Machine-learning estimates, not calculations

film of Cmcm InPO$_{4}$(011) on Cm ScAl$_{3}$N$_{4}$(010) [wurtzite (11-20)]
functional: ML-r2SCAN+rVV10
work of separation: 1.69 J/m²

film of R$\bar{3}$c Zr$_{3}$O(11$\bar{2}$3) on P6/mmm NbB$_{2}$(0001)
functional: ML-r2SCAN+rVV10
work of separation: 5.16 J/m²